| compound | space group | method | shear modulus μ [GPa] |
|---|---|---|---|
| HgMg2Na2Te4 | P-1 | ML-DFT (r2SCAN) | 8.6 |
| CH6BeCl3P | Pc | ML-r²SCAN+rVV10 | 5.1 |
| AlBa4Zn4 | P4_2/n | ML-DFT (r2SCAN) | 9.2 |
| Ca2Al12Zn9 | P4/mmm | ML-DFT (r2SCAN) | 40.6 |
| Ca3HgTe8 | P4_32_12 | ML-r²SCAN+rVV10 | 15.7 |
| MgRuScZr | Cmce | ML-DFT (r2SCAN) | 41.0 |
| Br3MoN | P-1 | ML-DFT (r2SCAN) | 4.9 |
| AuBa2In4ScSn2Zn2 | P3 | ML-DFT (r2SCAN) | 25.5 |
| Co2Sc3Zn | P4/mmm | ML-DFT (r2SCAN) | 60 |
| Mo4Nb5Rh | P4/mmm | ML-DFT (r2SCAN) | 70 |
| PdTa2Ti5 | Fmm2 | ML-DFT (r2SCAN) | 43.3 |
| GaMg5Sc2Sn7 | I4/mmm | ML-DFT (r2SCAN) | 18.6 |
| AlRhY | P-62m | ML-DFT (r2SCAN) | 35.0 |
| CNb2Sb2 | R-3m | ML-r²SCAN+rVV10 | 32.2 |
| B3CsS5 | P2_12_12_1 | ML-r²SCAN+rVV10 | 10.0 |
| Al3Ru | P6_3/mmc | ML-DFT-PBEsol | 60 |